Surrogate-model predictions

a film of Be (101̄0) [P6₃/mmc] on Co₂B (110) [I4/mcm] was studied in ML-r2SCAN+rVV10, where its interfacial work of separation equals 5.33 J/m^2.
Within ML-r2SCAN+rVV10, R-3m Al4C3(0001) on Aem2 Bi2TeO5(100) is found to have an interfacial work of separation of 0.96 J/m^2.
Within ML-r2SCAN+rVV10, Pm-3m ScPt3(110) on P4/mmm SrNb4O6(001) is found to have an interfacial work of separation of 1.94 J/m^2.
Within ML-r2SCAN+rVV10, a film of YPt₃ (100) [Pm3̄m] on InP (110) [F4̄3m] (remark: this method failed a lab check: work of separation) is found to have an interfacial work of separation of 2.78 J/m^2.